formula & space group & theory & absorption cross section per unit volume of a small sphere in water from 700 to 1350 nm [μm²/μm³] \\
\hline
CaInSi & P4/nmm & ML-r2SCAN & 6.96 \\
Pd$_{2}$GeTe$_{3}$ & P$\bar{3}$m1 & ML-r2SCAN+rVV10 & 3.04 \\
Ba$_{2}$Zn$_{12}$Ga$_{5}$ & R$\bar{3}$m & ML-r2SCAN & 2.39 \\
La$_{2}$Os$_{2}$Si & C2/c & ML-r2SCAN & 3.92 \\
CoPd$_{2}$Mg$_{3}$ & P4/mmm & ML-r2SCAN & 4.81 \\
Sc$_{4}$Ru$_{2}$PdAg & R$\bar{3}$m & ML-r2SCAN & 5.98 \\
NbVGa$_{3}$S$_{5}$ & R$\bar{3}$ & ML-r2SCAN & 5.00 \\
La$_{3}$Cu$_{2}$Sc$_{4}$ & C2/m & ML-r2SCAN & 4.50 \\
Zr$_{5}$O$_{3}$ & R$\bar{3}$m & ML-r2SCAN+U & 5.14 \\
Ni5Ge2Si8 & P4/mbm & ML-r2SCAN & 5.58 \\
VRh$_{4}$Pt$_{4}$ & P1 & ML-r2SCAN & 1.77 \\
Nd$_{2}$Ir$_{3}$Ga$_{5}$ & Ibam & ML-r2SCAN & 6.18 \\
Ca$_{5}$ScCu$_{3}$Si$_{4}$Sn$_{4}$Ir$_{4}$ & P1 & ML-r2SCAN & 6.14 \\
LaZr2Pd9 & Cmmm & ML-r2SCAN & 3.11 \\
CoCu$_{2}$Ge$_{3}$Mo$_{6}$ & P4/mcc & ML-r2SCAN & 3.50 \\
In$_{5}$GeBi$_{2}$ & C2/m & ML-r2SCAN+rVV10 & 2.19 \\
Ag$_{14}$InSi & Amm2 & ML-r2SCAN & 2.12 \\
AlGa$_{8}$GeRu$_{2}$Pt$_{4}$ & P$\bar{3}$m1 & ML-r2SCAN & 5.86 \\
CuNi$_{2}$Se$_{4}$ & Cmmm & ML-r2SCAN & 5.37 \\
Ba4Pt2Cu3 & C2/m & ML-r2SCAN & 8.48 \\
Sr$_{2}$Rh$_{3}$Zn & I4/m & ML-r2SCAN+rVV10 & 4.92 \\
Sr$_{2}$Bi$_{3}$SiGe$_{4}$ & P$\bar{4}$m2 & ML-r2SCAN & 4.21 \\
PtTe$_{3}$ & P2$_{1}$/m & ML-r2SCAN+rVV10 & 3.61 \\
In$_{3}$VCu$_{2}$ & P4/mmm & ML-r2SCAN & 3.60 \\
KMn$_{2}$Al$_{3}$ & P4mm & ML-r2SCAN & 5.17 \\
Sr$_{8}$Sc$_{3}$SnMo$_{12}$As$_{12}$Ir$_{4}$ & P4mm & ML-r2SCAN & 4.44 \\
Zr$_{3}$Pt$_{3}$ZnMg$_{2}$ & Amm2 & ML-r2SCAN & 5.45 \\
Rh$_{3}$Ag$_{2}$Ge & R3m & ML-r2SCAN & 4.66 \\
Sc$_{3}$InFeW$_{3}$Se$_{2}$ & Fmm2 & ML-r2SCAN & 4.23 \\
CaAuRuGa$_{2}$ & P4/mmm & ML-r2SCAN & 7.96 \\
CaYP4 & C2/m & ML-r2SCAN & 5.81 \\
In$_{4}$Rh$_{3}$Pd & I4/mmm & ML-r2SCAN & 8.21 \\